Values estimated by a neural network for materials that may not exist (not simulated directly)

CaCdZn2Te4 (P21/c, no. 14) was studied in ML-r2SCAN+rVV10 and r2SCAN, where its stiffness matrix element C11 equals 54 GPa. Within ML-DFT (r2SCAN), Sm2Pd4Ga3 (Cmce, no. 64) is found to have a stiffness matrix element C11 of 164 GPa. Within ML-DFT (r2SCAN), Ga6Co8Mo (P321, no. 150) is found to have a stiffness matrix element C11 of 287 GPa. InPd7As2 (I4/mmm, no. 139) was studied in ML-DFT (r2SCAN), where its stiffness matrix element C11 equals 201 GPa. Co5Ga3 (Cmmm, no. 65) was studied in ML-DFT (r2SCAN), where its stiffness matrix element C11 equals 261 GPa. Within ML-DFT (r2SCAN), TiW2O8 (P-3m1, no. 164) is found to have a stiffness matrix element C11 of 124 GPa. Within ML-DFT (r2SCAN), PtRh2Ge (Cmcm, no. 63) is found to have a stiffness matrix element C11 of 318 GPa. Within ML-DFT (r2SCAN), ScZr2Rh (P4mm, no. 99) is found to have a stiffness matrix element C11 of 171 GPa. Within ML-DFT (r2SCAN), GaAg4Ge4Sb3 (C2/m) is found to have a stiffness matrix element C11 of 92 GPa. Within ML-DFT (r2SCAN), La2IrPt3Sb4 (P-4m2, no. 115) is found to have a stiffness matrix element C11 of 152 GPa. CaLa3Zn2 (P4/mmm) was studied in ML-DFT (r2SCAN), where its stiffness matrix element C11 equals 58 GPa. Within ML-r2SCAN+rVV10, Ba2CdSbP (P21/m, no. 11) is found to have a stiffness matrix element C11 of 49 GPa. C12H14N2NiSe4 (C2/c, no. 15) was studied in ML-r2SCAN+rVV10, where its stiffness matrix element C11 equals 24 GPa. Hf6IrAl2 (P-62m, no. 189) was studied in ML-DFT (r2SCAN), where its stiffness matrix element C11 equals 220 GPa. Rb2Zr21O6N18 (P-62m, no. 189) was studied in ML-DFT (r2SCAN), where its stiffness matrix element C11 equals 332 GPa. Al2InGaCo2 (Cmcm, no. 63) was studied in ML-DFT (r2SCAN), where its stiffness matrix element C11 equals 217 GPa. Sc6SnO2N3 (C2/m, no. 12) was studied in ML-DFT (r2SCAN), where its stiffness matrix element C11 equals 303 GPa. KSrHfTaN4 (Cmcm) was studied in ML-DFT (r2SCAN), where its stiffness matrix element C11 equals 212 GPa. Y2Fe2GeSiC (Cm, no. 8) was studied in ML-DFT (r2SCAN), where its stiffness matrix element C11 equals 202 GPa. Within ML-DFT (r2SCAN), Nb7Mo5 (Cmmm, no. 65) is found to have a stiffness matrix element C11 of 342 GPa. La3Ga2Re4 (C2/m, no. 12) was studied in ML-DFT (r2SCAN), where its stiffness matrix element C11 equals 158 GPa. Within ML-DFT (r2SCAN), HfV2Pt9 (P4/mmm, no. 123) is found to have a stiffness matrix element C11 of 360 GPa. Within ML-DFT (r2SCAN), LiNpAsO (P4/nmm, no. 129) is found to have a stiffness matrix element C11 of 167 GPa. ZrTaV4 (Pmm2) was studied in ML-DFT (r2SCAN), where its stiffness matrix element C11 equals 187 GPa. K2CeAs2O6 (P-3m1) was studied in ML-DFT (r2SCAN), where its stiffness matrix element C11 equals 116 GPa. Sc3Mo8N16 (P2/m, no. 10) was studied in ML-DFT (r2SCAN), where its stiffness matrix element C11 equals 514 GPa. Within ML-DFT (r2SCAN), Zr2SnGeSe2 (P-4m2, no. 115) is found to have a stiffness matrix element C11 of 196 GPa. Ga2RhW4C (R3m, no. 160) was studied in ML-DFT (r2SCAN), where its stiffness matrix element C11 equals 433 GPa. Within ML-DFT (r2SCAN), Au3Si2Al3 (Immm) is found to have a stiffness matrix element C11 of 154 GPa. Na6Li4Zr10Cr5Se12S18 (R32, no. 155) was studied in ML-r2SCAN+rVV10, where its stiffness matrix element C11 equals 123 GPa. Within ML-r2SCAN+U, Ca3CoO5 (Ccce, no. 68) is found to have a stiffness matrix element C11 of 194 GPa. Within ML-DFT (r2SCAN), Al2(HPO3)3 (P63/m) is found to have a stiffness matrix element C11 of 56 GPa.